Machine-learning estimates (not simulated directly):

P63/mmc Cr2AlC(0001) on Pm-3m LaAlO3(110) by ML-r²SCAN+rVV10 with HSE06 band edges (remark: this method failed a lab check) -> electron Schottky barrier 0.78 eV